a-S₆₆Sn₂₆Nb₈ was studied in ML-r2SCAN with HSE06's shift (remark: a learned potential made the glass; this method failed a lab check), where its predicted Tauc gap equals 1.35 eV.
amorphous Mg66Si12Li12Zr10 oxide was studied in ML-r2SCAN with HSE06's shift (remark: a learned potential made the glass; this method failed a lab check), where its predicted Tauc gap equals 5.21 eV.
a-Si₀.₆₂Y₀.₃₄Sn₀.₀₄O₁.₀₉N₀.₄₉ was studied in ML-r2SCAN with HSE06's shift (remark: a learned potential made the glass; this method failed a lab check), where its predicted Tauc gap equals 4.51 eV.
a-B₂O₃-WO₃ (molar ratio 34.2:65.8) was studied in ML-r2SCAN with HSE06's shift (remark: a learned potential made the glass; this method failed a lab check), where its predicted Tauc gap equals 4.23 eV.
Within ML-r2SCAN with HSE06's shift, a-B₂O₃-TiO₂-Al₂O₃ (molar ratio 36:52.9:11) (remark: a learned potential made the glass; this method failed a lab check) is found to have a predicted Tauc gap of 4.31 eV.
a-ZnO-SiO₂-TiO₂-Al₂O₃ (molar ratio 41.9:37.7:15.7:4.7) was studied in ML-r2SCAN with HSE06's shift (remark: a learned potential made the glass; this method failed a lab check), where its predicted Tauc gap equals 4.46 eV.
Within ML-r2SCAN with HSE06's shift, amorphous ZrO₂/TiO₂/Ta₂O₅-doped GeO₂ (11.3 mol% ZrO₂, 4.1 mol% TiO₂ and 2.6 mol% Ta₂O₅) (remark: a learned potential made the glass; this method failed a lab check) is found to have a predicted Tauc gap of 5.02 eV.
melt-quenched amorphous Si0.49Y0.27Mg0.13B0.11O0.738N0.628 was studied in ML-r2SCAN with HSE06's shift (remark: a learned potential made the glass; this method failed a lab check), where its predicted Tauc gap equals 4.58 eV.
Within ML-r2SCAN with HSE06's shift, a-Al₂O₃-ZnO-B₂O₃-BaO (molar ratio 59.5:26.4:5.8:8.3) (remark: a learned potential made the glass; this method failed a lab check) is found to have a predicted Tauc gap of 4.77 eV.
Within ML-r2SCAN with HSE06's shift, a-Te₅₁Ge₃₃As₁₆ (remark: a learned potential made the glass; this method failed a lab check) is found to have a predicted Tauc gap of 0.52 eV.
Within ML-r2SCAN with HSE06's shift, amorphous N87Ba7P6 oxide (remark: a learned potential made the glass; this method failed a lab check) is found to have a predicted Tauc gap of 4.46 eV.
Within ML-r2SCAN with HSE06's shift, a-Hf₀.₇₁Al₀.₂₉O₀.₉₅N₀.₆₁ (remark: a learned potential made the glass; this method failed a lab check) is found to have a predicted Tauc gap of 3.64 eV.
amorphous GeO₂/HfO₂-doped WO₃ (10 mol% GeO₂ and 10 mol% HfO₂) was studied in ML-r2SCAN with HSE06's shift (remark: a learned potential made the glass; this method failed a lab check), where its predicted Tauc gap equals 4.08 eV.
Within ML-r2SCAN with HSE06's shift, amorphous Ge36As41Se23 (remark: a learned potential made the glass; this method failed a lab check) is found to have a predicted Tauc gap of 0.67 eV.
Within ML-r2SCAN with HSE06's shift, a-Al₂O₃-WO₃-TiO₂ (molar ratio 53.8:29.2:16.9) (remark: a learned potential made the glass; this method failed a lab check) is found to have a predicted Tauc gap of 4.22 eV.
Within ML-r2SCAN with HSE06's shift, a-Y₂O₃-Al₂O₃ (37 mol% Al₂O₃, balance Y₂O₃) (remark: a learned potential made the glass; this method failed a lab check) is found to have a predicted Tauc gap of 5.52 eV.
Within ML-r2SCAN with HSE06's shift, amorphous Zn38W24Bi20Ga18 oxide (remark: a learned potential made the glass; this method failed a lab check) is found to have a predicted Tauc gap of 3.80 eV.
Within ML-r2SCAN with HSE06's shift, a-P₂O₅-SiO₂-Al₂O₃-In₂O₃ (molar ratio 45.1:36.1:12.3:6.6) (remark: a learned potential made the glass; this method failed a lab check) is found to have a predicted Tauc gap of 6.09 eV.
Within ML-r2SCAN with HSE06's shift, a-TiO₂-Nb₂O₅ (molar ratio 80.2:19.8) (remark: a learned potential made the glass; this method failed a lab check) is found to have a predicted Tauc gap of 4.04 eV.
amorphous Al59Ta27Ti14 oxide was studied in ML-r2SCAN with HSE06's shift (remark: a learned potential made the glass; this method failed a lab check), where its predicted Tauc gap equals 4.44 eV.
Within ML-r2SCAN with HSE06's shift, amorphous Lu₂O₃-doped GeO₂ (5.3 mol% Lu₂O₃) (remark: a learned potential made the glass; this method failed a lab check) is found to have a predicted Tauc gap of 4.57 eV.
amorphous As17Ge22Si16S45 was studied in ML-r2SCAN with HSE06's shift (remark: a learned potential made the glass; this method failed a lab check), where its predicted Tauc gap equals 1.42 eV.
amorphous Zr63Ta37 oxide was studied in ML-r2SCAN with HSE06's shift (remark: a learned potential made the glass; this method failed a lab check), where its predicted Tauc gap equals 4.84 eV.
Within ML-r2SCAN with HSE06's shift, amorphous Ti63Li26Al11 oxide (remark: a learned potential made the glass; this method failed a lab check) is found to have a predicted Tauc gap of 4.20 eV.